According to ML-r2SCAN meta-GGA, As8 Ga8 Mg2 S1 Se1 in P4/mmm (at 300 K) has an isotopically pure lattice thermal conductivity of 13.3 W/(m K).